tetragonal Ba₃O₂Se₃ in I4/mmm, tetragonal / ML-r²SCAN+rVV10 / magnetic moment per atom 0.000 μB/atom
rhombohedral Rb₂YHoTe₄ in R-3, rhombohedral, for T = 300 K / ML-r²SCAN / lattice contribution to the thermal conductivity 1.78 W/m-K